formula  space group  case  method  remark  result
Sr2RhPtSn4  P-31m  -  ML-r2SCAN  -  plasma frequency 4.07 eV
Mg2ZrSn2Se8  P212121  -  ML-r2SCAN  -  direction-averaged coefficient of linear thermal expansion (CLTE) at 300 K 10.8 ×10⁻⁶ K⁻¹
Sc4Ru2PdSn  R-3m  (0001) surface plane  ML-r2SCAN  -  specific surface energy 1.40 J/m^2
RbPaVO5  C2/c  -  ML-r2SCAN  -  m_h* 5.1 m0
interface of In0.3125Ga0.6875As with Al0.3125Ga0.6875As0.75Sb0.25 on AlAs0.9375P0.0625(001)  -  -  ML-HSE06 + SOC  this method failed a lab check  E_v(In0.3125Ga0.6875As) - E_v(Al0.3125Ga0.6875As0.75Sb0.25) -0.11 eV
K5GdO4  Pmmn  -  ML-r²SCAN+rVV10  -  modulus of rigidity (G) 13.0 GPa
LaVSi2S7  Cmcm  -  ML-r²SCAN+U  -  m_h* 6.3 m0
Pm-3m ScAl3(111) on Fddd RuGa2(001)  -  -  ML-r²SCAN+rVV10 with HSE06 band edges  this method failed a lab check  n-type Schottky barrier 0.73 eV
Nb (110) (Im-3m) on top of CrBr3 (0001) (R-3)  -  -  ML-r²SCAN+rVV10 with HSE06 band edges  this method failed a lab check  n-type Schottky barrier 0.80 eV
BaInGaO4  P-3c1  -  ML-r2SCAN  -  electronic contribution to the dielectric constant 3.62
Ra9InGaSe3S8  R3  -  ML-r²SCAN+rVV10  -  estimated bandgap energy 2.25 eV
PtTe (0001) (R-3m) on top of MgO2H2 (0001) (P-3m1)  -  -  ML-r²SCAN+rVV10 with HSE06 band edges  this method failed a lab check  n-type Schottky barrier 5.25 eV
BInGeO5  C2/c  -  ML-r2SCAN  -  ΔE_f -2.01 eV/atom
Na6Ce3Hf4Te3O26  C2/c  -  ML-HSE06  -  static dielectric constant 17.9
CaRu on HfO2  -  -  ML-r2SCAN  a learned potential made the glass; this method failed a lab check  effective gate work function φ_m,eff 3.30 eV
a-W43As57 (at.%)  -  -  ML-r²SCAN+rVV10  a learned potential made the glass  mass density (ρ) 10.72 g cm⁻³
a-SiO2/(Eu,Dy)O_x/a-HfO2 (Eu:Dy = 75:25 in the interlayer)  -  -  ML-r2SCAN  a learned potential made the glass; this method failed a lab check; the HfO2 is largely crystalline  V_t shift -0.407 V
FeRh (110) (Pm-3m) on top of SiC2N4 (111) (Pn-3m)  -  -  ML-r²SCAN+rVV10 with HSE06 band edges  this method failed a lab check  n-type Schottky barrier 2.89 eV
K7Na7Fe3Co7Hg7Sb7  P4/mmm  (112) surface  ML-r²SCAN+rVV10  -  E_vac − E_F 2.83 eV
Al0.375Ga0.625P/GaAs0.6875P0.3125 on Ge(110)  -  -  ML-HSE06 + SOC  this method failed a lab check  E_v(Al0.375Ga0.625P) - E_v(GaAs0.6875P0.3125) -0.47 eV
Ba2Nb7Cd2As9O22  P-1  absolute temperature 300 K  ML-r2SCAN  -  monoisotopic lattice thermal conductivity 3.3 W/(m·K)
Th5IrGa3P3  P3m1  -  ML-r2SCAN  -  modulus of rigidity (G) 48.4 GPa
KAuIn3Pb  Cmcm  (101) surface plane  ML-r2SCAN  -  ΔE_OH* (r2SCAN) -0.68 eV
Be5O2N2  P63/mmc  -  ML-r2SCAN  -  r2SCAN electronic dielectric constant 3.62
Zr7TcO16  P1  absolute temperature 300 K  ML-r2SCAN  -  monoisotopic lattice thermal conductivity 6.9 W/(m·K)
La2LuV3O12  C2/c  -  ML-HSE06  -  electronic contribution to the dielectric constant 3.95
Er on AlGaN2(000-1)  -  -  ML-r2SCAN  -  interface energy -2.16 J/m^2
Lu8Mg3NiO16  Cmm2  Vac_O, under the most favorable growth conditions for the defect  ML-r²SCAN with HSE06 band edges  further charges may be stable  formation energy ΔE_f with the Fermi level at the center of the bandgap 2.41 eV
NbIr3 (110) (Pm-3m) on top of MgGeN2 (010) (Pna21)  -  -  ML-r²SCAN+rVV10 with HSE06 band edges  this method failed a lab check  n-type Schottky barrier 1.87 eV
HfTi2CN2  Immm  -  ML-r2SCAN  -  modulus of rigidity (G) 198 GPa
LiPtBr2Cl  P-1  -  ML-r²SCAN+U  -  estimated bandgap energy 1.75 eV
a-Y2O3–Al2O3–SiO2 (32 mol% Y2O3, 24.2 mol% Al2O3, 43.8 mol% SiO2)  -  -  ML-HSE06  a learned potential made the glass  estimated E_gap (incl. tail states) 5.53 eV